| Compound | Symmetry | Case | Theory | Surface energy [J/m2] |
|---|---|---|---|---|
| Mg2TeS | P63/mmc | (10-11) surface | ML-r²SCAN+rVV10 | 0.6 |
| WSb₂S | I4/mmm, tetragonal | (110)-oriented surface | ML-r2SCAN | 0.3 |
| KAuH₃ | P4/mbm, tetragonal | (101)-oriented surface | ML-r²SCAN+rVV10 | 0.3 |
| Pd₃PbH | Pm3̄m, cubic | (111)-oriented surface | ML-r2SCAN | 0.8 |
| Tl₄Nb₂S₁₁ | C2, monoclinic | (001)-oriented surface | ML-r2SCAN | 0.1 |
| Eu₂V₂O₇ | C2/m, monoclinic | (001)-oriented surface | ML-r2SCAN | 0.7 |
| YSbSe₃ | R3m, rhombohedral | (0001)-oriented surface | ML-r²SCAN+rVV10 | 0.2 |
| MgRh2Ga4 | P42/mnm | (101) surface | ML-r2SCAN | 1.1 |
| Fr₂ZnO₂ | R3̄m, rhombohedral | (0001)-oriented surface | ML-r²SCAN+rVV10 | 0.2 |
| Cs₈Pb₇HgBr₂₄ | P1̄, triclinic | (001)-oriented surface | ML-r²SCAN+rVV10 | 0.2 |
| Er₂Co₂O₇ | Fd3̄m, cubic | (331)-oriented surface | ML-r2SCAN | 1.6 |
| Cs2Pt7 | P-3m1 | (11-22) surface | ML-r2SCAN | 0.7 |